| Compound | Symmetry | Method | Enthalpy of formation [eV per atom] |
|---|---|---|---|
| La3SmCr4O12 | P-4m2 | ML-r2SCAN+U | -3.19 |